A fitted model's guesses for materials that may not exist (not simulated directly)

Compound; Symmetry; Case; Functional; Remark; Result
triclinic Zn₉Sn₃P₁₄O₂₂; No. 1; -; ML-DFT-r2SCAN; -; ε_∞ (r2SCAN) 4.4
orthorhombic MgRuSe₄; No. 33; neutral V_Se defect, Se-rich; ML-r2SCAN+D4; -; formation energy E_f 2.0 eV
ZnWO₄ (010) (wolframite structure)/Pb (111) interface; -; -; ML-r2SCAN+rVV10 with HSE06 band edges; -; Φ_Bn 0.5 eV
monoclinic C₅H₄N₂O₅Sr; No. 14; -; ML-r2SCAN+rVV10; -; ΔH_f -1.0 eV/atom
tetragonal MnCoZn₂; No. 139; -; ML-DFT-r2SCAN; -; rigidity modulus 62 GPa
Ta; Im-3m; dilute Ti solute; ML-DFT-r2SCAN; -; dissolution energy from the elemental solute 0.3 eV
Mn2Al12Pd13W3; P-4m2; -; ML-DFT-r2SCAN; -; bulk modulus B 173 GPa
orthorhombic ordered Rb₃GdHfTe₃.₅S₁.₅; No. 59; -; ML-DFT-r2SCAN; -; ε_∞ (r2SCAN) 5.1
amorphous Ti0.9Zn0.1O1.9 on 4H-SiC; -; -; ML-r2SCAN with hybrid band edges; "a learned potential made the glass; this method failed a lab check"; band offset CBM(Ti₀.₉Zn₀.₁O₁.₉) − CBM(4H-SiC) -0.4 eV
P42/mnm MgF2(100) on Fm-3m CaSe(100), fit 2; -; -; ML-r2SCAN+rVV10 with HSE06 band edges; -; band offset VBM(MgF₂) − VBM(CaSe) -5.9 eV
Hf3AuC2; P63/mmc; (0001) surface; ML-DFT-r2SCAN; -; surface formation energy 1.7 J/m²
amorphous Se₀.₅₅Sb₀.₂₇Ge₀.₁As₀.₀₈; -; -; ML-DFT-r2SCAN; a learned potential made the glass; low-frequency dielectric constant 19
β-AlₓIn₁₋ₓGaO₃ (x = 0.75)/β-AlGaO₃ heterojunction on β-Al₀.₅In₀.₂₅Ga₁.₂₅O₃(010); -; -; an ML model of a dielectric-dependent hybrid with spin–orbit coupling; this method failed a lab check; band offset CBM(β-AlGaO₃) − CBM(β-Al₀.₇₅In₀.₂₅GaO₃) 0.5 eV
orthorhombic Ba₂TiO₄ (dibarium titanate); No. 62; Oᵢ defect, in the growth that favours it most; ML-r2SCAN+rVV10 with HSE06 band edges; further charges may be stable; formation energy for E_F in the middle of the band gap 1.0 eV
cubic FeSeO₄ (ferrous selenate); No. 229; (211) facet; ML-DFT-r2SCAN; -; ionisation energy 5.6 eV
monoclinic Sr₂BiScO₆; No. 14; Zn_Sc defect; ML-r2SCAN with HSE06 band edges; further charges may be stable; acceptor ionization energy (0/-) 1.1 eV